Output of a DFT surrogate for possibly hypothetical materials (not first-principles results)

Calculations on Fe2B on top of Si (100), with interfacial N with ML-r2SCAN meta-GGA yield an interface energy of 2.09 J/m². Calculations on a film of Sn (100) on YTaO4 (−111) with ML-r2SCAN+rVV10 with HSE06 band edges yield an electron barrier of 1.60 eV. With ML-r2SCAN meta-GGA, we obtain for Al2O3 with a RhPb metal gate (remark: a learned potential made the glass; this method failed a lab check) an effective work function of 4.17 eV. Calculations on Ag2ScRuO5 (P2/c) with ML-r2SCAN+D4 (remark: without LO-TO splitting) yield a highest zone-center phonon of 701 cm-1. With ML-r2SCAN+U and HSE06, we obtain for MnSnO3 (manganese metastannate) (#4) a static dielectric constant of 13.2. Calculations on a MnLu2O4(11-20) slab (#148) with ML-r2SCAN+U yield an ionization potential of 4.18 eV. With ML-r2SCAN meta-GGA, we obtain for Mg2SnS4 (#65) a mean lattice thermal conductivity with one isotope of each element at 300 K by the Boltzmann equation in r2SCAN of 4.9 W/(m K). Calculations on Al2TeS2 (I41md) (at 300 K) with ML-r2SCAN+rVV10 yield an isotopically pure lattice thermal conductivity of 5.5 W/(m K).